Approximate values from a learned model for possibly hypothetical materials.

When Ta7Nb12MoO10 [P-42m] is calculated with ML-r2SCAN meta-GGA, the enthalpy of formation is -1.51 eV/atom.

We ran ML-r2SCAN+rVV10 on In4As3Se [I4/mmm] and found that its enthalpy of formation is -0.32 eV/atom.

We ran ML-r2SCAN+rVV10 on Mg9Zn3In4Ag4S20 [P2_1] and found that its enthalpy of formation is -1.10 eV/atom.

When TaNi9In2 [P4/mmm] is calculated with ML-r2SCAN meta-GGA, the enthalpy of formation is -0.17 eV/atom.